Machine-learning estimates, not calculations

| Crystal | Theory | Remark | Ideal work of separation [J/m2] |
|---|---|---|---|
| AlInAs<sub>2</sub>(112) [P-4m2] [zincblende (110)] on an InP(110) [F-43m] substrate | surrogate r2SCAN+rVV10 | - | 1.7 |
| Fm-3m Pt(110) on P-1 CaGe2O5(100) | surrogate r2SCAN+rVV10 | this method failed a lab check: work of separation | 1.1 |
| Be(0001) [P6<sub>3</sub>/mmc] on a TiRu(110) [Pm-3m] substrate | surrogate r2SCAN+rVV10 | - | 4.1 |
| IrGe<sub>4</sub>(10-10) [P3<sub>1</sub>21] on a Bi<sub>2</sub>O<sub>2</sub>S(110) [Pnnm] substrate | surrogate r2SCAN+rVV10 | this method failed a lab check: work of separation | 0.8 |
| B<sub>6</sub>P(01-12) [R-3m] on a CaPdF<sub>6</sub>(01-12) [R-3] substrate | surrogate r2SCAN+rVV10 | - | 5.3 |
| Fd-3m HfW2(110) on Pm-3m LaCd(110) | surrogate r2SCAN+rVV10 | - | 3.3 |
| In(001) [I4/mmm] on a BaTiO<sub>3</sub>(11-20) [R3m] substrate | surrogate r2SCAN+rVV10 | this method failed a lab check: work of separation | 0.7 |
| BaS(100) [Fm-3m] on a BaMg<sub>2</sub>P<sub>2</sub>(0001) [P-3m1] substrate | surrogate r2SCAN+rVV10 | - | 0.6 |
| Ge<sub>2</sub>ON<sub>2</sub>(110) [Cmc2<sub>1</sub>] on a WO<sub>3</sub>(001) [P4/nmm] substrate | surrogate r2SCAN+rVV10 | - | 0.8 |
| P63/mmc Er(0001) on R-3m B6As(0001) | surrogate r2SCAN+rVV10 | this method failed a lab check: work of separation | 3.8 |
| Nb<sub>2</sub>C(100) [Pnma] on a Mo(100) [Im-3m] substrate | surrogate r2SCAN+rVV10 | - | 5.2 |
| Nb<sub>2</sub>Se<sub>3</sub>(10-1) [P2<sub>1</sub>/m] on a PrMg(100) [Pm-3m] substrate | surrogate r2SCAN+rVV10 | - | 1.8 |
| CaTi<sub>2</sub>O<sub>4</sub>(001) [Cmcm] on a Zr<sub>2</sub>Si(001) [I4/mcm] substrate | surrogate r2SCAN+rVV10 | - | 2.5 |
| Pt<sub>3</sub>Ge(101) [I4/mcm] on a TiSb<sub>2</sub>(110) [I4/mcm] substrate | surrogate r2SCAN+rVV10 | - | 2.9 |
| GaSb(100) [F-43m] on a CaS(100) [Fm-3m] substrate | surrogate r2SCAN+rVV10 | - | 0.4 |
| Ni<sub>2</sub>Si(100) [Pnma] on a TaSb<sub>2</sub>(10-1) [C2/m] substrate | surrogate r2SCAN+rVV10 | - | 2.2 |
| Fm-3m Au(100) on I4/m Ti5Se4(100) | surrogate r2SCAN+rVV10 | - | 1.4 |
| LaRu<sub>2</sub>(111) [Fd-3m] on a Ba<sub>2</sub>ZnN<sub>2</sub>(110) [I4/mmm] substrate | surrogate r2SCAN+rVV10 | this method failed a lab check: work of separation | 1.6 |
| R-3m RbSmSe2(10-11) on I4/mcm BaTe2(112) | surrogate r2SCAN+rVV10 | - | 0.5 |
| P(010) [Cmce] on an YScO<sub>3</sub>(100) [Pnma] substrate | surrogate r2SCAN+rVV10 | - | 0.5 |
| GaS(0001) [P6<sub>3</sub>/mmc] on a SrAu<sub>2</sub>O<sub>4</sub>(100) [I4<sub>1</sub>/a] substrate | surrogate r2SCAN+rVV10 | - | 0.4 |
| Hf<sub>5</sub>Te<sub>4</sub>(110) [I4/m] on a ZrMo<sub>2</sub>(100) [Fd-3m] substrate | surrogate r2SCAN+rVV10 | - | 2.3 |
| Ni<sub>3</sub>S<sub>2</sub>(10-11) [R32] on a HoMg(100) [Pm-3m] substrate | surrogate r2SCAN+rVV10 | - | 3 |
| Fm-3m TaN(100) on Cmcm CaAg(010) | surrogate r2SCAN+rVV10 | - | 1.2 |
| R32 Ni3S2(10-11) on P42/mnm MnO2(100) | surrogate r2SCAN+rVV10 | this method failed a lab check: work of separation | 0.9 |
| Pm-3m YPt3(110) on Cmcm ScSi(010) | surrogate r2SCAN+rVV10 | - | 4.8 |
| Ti<sub>3</sub>Se<sub>4</sub>(10-10) [P6<sub>3</sub>/m] on a Ba<sub>2</sub>HfS<sub>4</sub>(001) [I4/mmm] substrate | surrogate r2SCAN+rVV10 | this method failed a lab check: work of separation | 1.1 |
| Ta(110)/TaN-terminated tungsten carbide-structured TaN(10−11) interface | surrogate r2SCAN+rVV10 | this method has passed no lab check, and failed one on pairs that react | 5 |
| InGaP<sub>2</sub>(112) [P-4m2] [zincblende (110)] on a CaNb<sub>2</sub>O<sub>6</sub>(100) [Pbcn] substrate | surrogate r2SCAN+rVV10 | - | 0.6 |
| I41/amd Mo2N(001) on I-4 Cu2ZnGeTe4(001) | surrogate r2SCAN+rVV10 | this method failed a lab check: work of separation | 2 |
| Mo<sub>3</sub>Si(110) [Pm-3n] on a ZrRh<sub>3</sub>(111) [Pm-3m] substrate | surrogate r2SCAN+rVV10 | - | 4.6 |
| Ni(111)/IrSi(011) interface | surrogate r2SCAN+rVV10 | this method has passed no lab check, and failed one on pairs that react | 3.8 |